Estimates, from a fitted model

Columns: ML-estimated bandgap [electronvolts]; ML-estimated bulk modulus [GPa]; ML-estimated static dielectric constant
SrAg2GeSe4, 1.38, 41, 13
Ca3Dy2(PS4)4, 2.98, 41, 11
Pb0.95Hf0.05I2 (P63mc), 2.28, 15, 22
Zn3OSe2, 2.31, 80, 10
Ru0.9Rh0.1Se1.96, 0.74, 150, 20
RbHg4Bi5S12, 1.52, 35, 50
Sm3BSe3O3, 2.00, 75, 16
BaZn3Se4 (P63mc), 2.74, 49, 11
InSb0.89As0.11, 0.14, 49, 17
Sn0.27Cd0.73Se, 1.38, 45, 22
Si0.02Ge0.98O2, 4.87, 80, 9
SnH5CI2.68N2F0.32, 1.74, 10, 7.2
cubic Nd0.8Tm0.2HO (No. 216), 3.37, 100, 16
Zn1.1Ga1.71V0.09Ge0.1O4, 4.15, 180, 11
Sn0.75Ti0.25O2, 3.61, 200, 20
Ba0.5Sr0.5Si2, 1.17, 41, 18